Output of a DFT surrogate for known or invented materials (not first-principles results):

| Crystal | Space group | System | Functional | Remark | Result |
|---|---|---|---|---|---|
| NaRb7Ge8 | Pa-3, no. 205 | (201) surface plane, from the bulk band edges | ML-r2SCAN meta-GGA | - | ionization energy 2.6 eV |
| lead zirconium oxide (PbZrO3) | Pbam, no. 55 | P in an interstitial position (P_{i}) | an ML model of the study of a defect (r²SCAN, against HSE06's band edges) | further charges may be stable | defect's formation energy in mid-gap, under the growth that favours it 4.2 eV |
| Li6GdY3U2Se12 | P-1 | - | ML-r²SCANh | - | formation energy -1.9 eV per atom |
| Mg0.25Zn0.75O–In0.375Al0.5Ga0.125N heterointerface on GaN(0001) | - | - | ML-HSE06 with spin–orbit coupling | this method failed a lab check | hole barrier from the first layer into the second -0.2 eV |
| amorphous (B2O3)0.527(SiO2)0.321(CaO)0.153 | - | - | ML-r²SCAN+rVV10 | a learned potential made the glass | density 2.1 g/cm³ |
| Al4CdAs4Se | Imm2, no. 44 | Hg in an interstitial position (Hg_{i}) | an ML model of the study of a defect (r²SCAN, against HSE06's band edges) | further charges may be stable | defect's formation energy in mid-gap, under the growth that favours it 2.6 eV |
| KCsAs2P | Fmmm, no. 69 | (103) surface plane | ML-r2SCAN meta-GGA | - | surface energy 0.2 J/m² |
| barium molybdate(VI) (BaMoO4) | Pbcn, no. 60 | - | ML-r2SCAN meta-GGA | - | electron effective mass 4 electron masses |
| AlGaN2(0001) with a Hf5Sn3 overlayer | - | - | ML-r²SCAN with HSE06 band edges | this method failed a lab check | electron barrier 1.0 eV |
| PuO2 | P21/c | - | ML-HSE06 hybrid DFT | - | estimated band gap 2.6 eV |
| magnesium scandium sulfide (MgSc2S4) | Cmc21, no. 36 | Sc on the Mg site (Sc_{Mg}), in the growth limit that most favours this defect | ML-r²SCAN+rVV10 with HSE06 band edges | further charges may be stable | formation energy with Fermi level in mid gap -0.8 eV |
| Bi solute in Ni at 400 K | - | - | ML-r2SCAN meta-GGA | - | free energy of segregation to grain boundaries -1.2 eV |
| Se4I2O15 | P1 | - | ML-r²SCAN+rVV10 | - | electron effective mass 1.9 electron masses |
| Sr on GaP(110) | - | - | ML-r2SCAN meta-GGA | - | interface energy -1.8 J/m² |
| Si10MoC2N12 | P21/m, no. 11 | - | ML-r2SCAN meta-GGA | without LO-TO splitting | highest zone-center phonon 1150 cm⁻¹ |
| SrB2S4 | I4/m | (310) surface | ML-r2SCAN meta-GGA | - | ionization energy 5.8 eV |